Surrogate-model predictions

Formula, Method, Remark, W_sep [J/m2]
Fm-3m HoAs(100) on F-43m SiGe(110), estimated r2SCAN+rVV10, this method failed a lab check: work of separation, 1.2
hexagonal LaSeF(10-10) grown on half-Heusler NbFeSb(100), estimated r2SCAN+rVV10, -, 1.2
tetragonal Cr5B3(001) grown on cubic RbF(100), estimated r2SCAN+rVV10, this method failed a lab check: work of separation, 0.4
tetragonal TiAl3(001) grown on tetragonal V3B2(100), estimated r2SCAN+rVV10, -, 4.6
monoclinic HfZrO4(001) [ferroelectric hafnia (100)] grown on rhombohedral BaSiF6(10-10), estimated r2SCAN+rVV10, -, 0.5
tetragonal TaO2(110) grown on cubic PbS(111), estimated r2SCAN+rVV10, this method failed a lab check: work of separation, 0.6
Im-3m Mo(110) on I-42d CuGaSe2(103), estimated r2SCAN+rVV10, this method failed a lab check: work of separation, 2.6
P63/mmc Ti2GaN(0001) on Fm-3m Li3Sb(110), estimated r2SCAN+rVV10, this method failed a lab check: work of separation, 2.2